Surrogate-model predictions

| compound | method | remark | work of separation [J/m²] |
|---|---|---|---|
| lanthanum dihydride (111) [Fm-3m] grown on Nb2Se(001) [C2/m] | ML-predicted r²SCAN+rVV10 | - | 1.3 |
| Ba2Nb5O9(001) [P4/mmm] grown on ditungsten boride (211) [I4/mcm] | ML-predicted r²SCAN+rVV10 | - | 2 |
| Nb5N6(10-10) [P6_3/mcm] grown on bismuth vanadate (010) [C2/c] | ML-predicted r²SCAN+rVV10 | this method failed a lab check: work of separation | 2.8 |
| niobium phosphide (001) [I4_1md] grown on rubidium iodide (110) [Fm-3m] | ML-predicted r²SCAN+rVV10 | this method failed a lab check: work of separation | 0.7 |
| molybdenum dioxide (10-1) [P2_1/c] grown on silver indium selenide (101) [I-42d] | ML-predicted r²SCAN+rVV10 | this method failed a lab check: work of separation | 0.6 |
| Ba3TiS5(001) [I4/mcm] grown on copper gallium oxide (01-12) [R-3m] | ML-predicted r²SCAN+rVV10 | - | 1 |
| nickel(111) [Fm-3m] grown on disilicon dinitride oxide (010) [Cmc2_1] | ML-predicted r²SCAN+rVV10 | this method failed a lab check: work of separation | 2.3 |
| P63/m PrBr3(10-11) on F-43m CdS(100) | ML-predicted r²SCAN+rVV10 | - | 0.5 |
| ruthenium(0001) in contact with Mo-terminated trimolybdenum silicide (110) | ML-predicted r²SCAN+rVV10 | this method has passed no lab check, and failed one on pairs that react | 5.2 |
| silver(100) [Fm-3m] grown on ScAlN2(100) [Pmc2_1] [wurtzite (11-20)] | ML-predicted r²SCAN+rVV10 | this method failed a lab check: work of separation | 1.2 |
| strontium carbonate (100) [Pnma] grown on barium titanate (100) [P4mm] | ML-predicted r²SCAN+rVV10 | - | 0.9 |
| tantalum dioxide (101) [P4_2/mnm] grown on zirconia(210) [Pca2_1] | ML-predicted r²SCAN+rVV10 | this method failed a lab check: work of separation | 2.5 |
| polonium(100) [Pm-3m] grown on lanthanum vanadate (001) [P2_1/c] | ML-predicted r²SCAN+rVV10 | this method failed a lab check: work of separation | 0.4 |
| P42/mnm RuO2(100) on R-3m Bi(0001) | ML-predicted r²SCAN+rVV10 | - | 0.6 |
| Fm-3m Rh(100) on R-3m KLaO2(10-14) | ML-predicted r²SCAN+rVV10 | this method failed a lab check: work of separation | 1.2 |
| P-3m1 PdTe2(0001) on P63/mmc ScTe(10-10) | ML-predicted r²SCAN+rVV10 | - | 0.5 |
| Hf3Si2(110) [P4/mbm] grown on cadmium(10-11) [P6_3/mmc] | ML-predicted r²SCAN+rVV10 | - | 2.9 |
| Nb4AlC3(0001) [P6_3/mmc] grown on potassium fluoride (100) [Fm-3m] | ML-predicted r²SCAN+rVV10 | this method failed a lab check: work of separation | 0.4 |
| Cmcm YSi(111) on R-3m YOF(0001) | ML-predicted r²SCAN+rVV10 | this method failed a lab check: work of separation | 0.7 |
| R-3m B6As(10-11) on Pna21 BiInO3(010) | ML-predicted r²SCAN+rVV10 | - | 2.8 |
| cesium germanium iodide (11-20) [R3m] grown on zinc pyrovanadate (110) [C2/m] | ML-predicted r²SCAN+rVV10 | - | 0.3 |
| niobium arsenide (103) [I4_1md] grown on yttrium diboride (11-20) [P6/mmm] | ML-predicted r²SCAN+rVV10 | - | 2.1 |
| Mo2GaC(0001) [P6_3/mmc] grown on VIr3(100) [Pm-3m] | ML-predicted r²SCAN+rVV10 | - | 6.7 |
| zirconium(10-11) [P6_3/mmc] grown on magnesium tetraboride (101) [Pnma] | ML-predicted r²SCAN+rVV10 | this method failed a lab check: work of separation | 3.1 |
| P63/mmc Ti2GaN(0001) on Pm-3m FeNi3(111) | ML-predicted r²SCAN+rVV10 | - | 5.7 |
| ditantalum boride (001) [I4/mcm] grown on TiIr3(100) [Pm-3m] | ML-predicted r²SCAN+rVV10 | - | 6.1 |
| ruthenium dioxide (100) [P4_2/mnm] grown on tin sesquisulfide (101) [Pnma] | ML-predicted r²SCAN+rVV10 | this method failed a lab check: work of separation | 0.4 |
| Pm-3m Ni3Si(111) on P6/mmm VB2(10-12) | ML-predicted r²SCAN+rVV10 | - | 4.2 |
| P63/mmc C(0001) on Fm-3m ScS(100) | ML-predicted r²SCAN+rVV10 | - | 0.4 |
| I-4 ZnIn2Te4(100) on F-43m ScNiSb(100) | ML-predicted r²SCAN+rVV10 | - | 1.3 |
| niobium(100) [Im-3m] grown on KLaO2(0001) [R-3m] | ML-predicted r²SCAN+rVV10 | this method failed a lab check: work of separation | 0.4 |
| I4/mmm WSi2(110) on I-42d AgGaS2(110) | ML-predicted r²SCAN+rVV10 | this method failed a lab check: work of separation | 1.4 |